{"compound": "AuCu3/Ge(111)", "method": "ML-r2SCAN with HSE06 band edges", "remark": "this method failed a lab check", "electron barrier [eV]": 0.65}
{"compound": "Sc5Si3 on Si(001), with segregated P", "method": "ML-r2SCAN with HSE06 band edges", "remark": "this method failed a lab check", "electron barrier [eV]": 0.19}
{"compound": "Ti2Ga3 on 4H-SiC(0001)", "method": "ML-r2SCAN with HSE06 band edges", "remark": "this method failed a lab check", "electron barrier [eV]": 0.98}
{"compound": "Lu5Si3/Si(110), with Pt segregation", "method": "ML-r2SCAN with HSE06 band edges", "remark": "this method failed a lab check", "electron barrier [eV]": 0.41}